Rough figures, taken from calculations and perturbed at random

Formula & Symmetry & Case & Theory & Remark & (+1/0) level relative to the valence band maximum [eV] \\
\hline
monoclinic HfO$_{2}$ & P2$_{1}$/c & nearest-neighbor V$_{Hf}$–F$_{O}$ pair & approximate HSE & the host may rearrange around F_O–v_Hf(+1); the host may rearrange around F_O–v_Hf(0) & 1.19 \\